Surrogate-model predictions

compound & space group & system & method & remark & result \\
\hline
cuprite Cu2O & - & F on O's site next to Zn on Cu's site & estimated HSE06 & shallow levels aren't counted & +2/0 ionization level above the VBM 0.19 eV \\
bixbyite In2O3 & - & Nb_In substitution next to an extra, interstitial oxygen atom & estimated HSE06 & shallow levels aren't counted & position of the +2/0 level above the VBM 1.63 eV \\
BN & P63/mmc & migration of interstitial chromium, hexagonal, charge +2 & estimated HSE06 & - & energy barrier for diffusion (excluding formation) 0.45 eV \\
zinc-blende GaAs & F-43m & first-neighbour pair formed by an interstitial Ga atom and the Li interstitial & estimated HSE06 & shallow levels aren't counted & +4/+2 thermodynamic level below the CBM 1.31 eV \\
zincite (ZnO) & - & Fe on Zn's site next to interstitial H & ML-predicted HSE06 & - & binding energy with the Fermi level at the conduction band's bottom 0.26 eV \\
β-Ga2O3 & - & interstitial Be and Na at an interstitial site side by side & ML-estimated HSE06 & - & fixed-charge binding energy for Be_i(+2) + Na_i(+1) → Be_i–Na_i(+3) -0.56 eV \\
3C-SiC & F-43m & Cl at a site normally held by C as a nearest neighbour of one B atom in place of a host C atom & estimated HSE06 & - & charge-conserving binding energy for B_C(-1) + Cl_C(+3) → B_C–Cl_C(+2) 1.49 eV \\
silicon & - & first-neighbour pair formed by substitutional Ru on the Si site and the Ag_Si substitutional defect & ML-predicted HSE06 & shallow levels aren't counted & transition level above valence band (0/-1) 0.96 eV \\
zinc-blende CdTe & - & carbon replacing a tellurium atom next to fluorine substituting for tellurium & surrogate HSE06 & shallow levels aren't counted & +1/-1 level relative to the VBM 0.31 eV \\
SiO2 & P3221 & interstitial Ga atoms, q = +1, α-quartz & ML-r2SCAN & - & kinetic barrier to long-range diffusion 0.37 eV \\
hafnon, HfSiO4 & - & Re-on-Si substitution paired with the K interstitial at nearest-neighbour distance & ML-HSE06 & shallow levels aren't counted & transition level above valence band (+4/+3) 1.94 eV \\
wurtzite GaN & P63mc & tin at a gallium site beside molybdenum on the gallium site & ML-estimated HSE06 & - & binding energy of the +1 complex 0.06 eV \\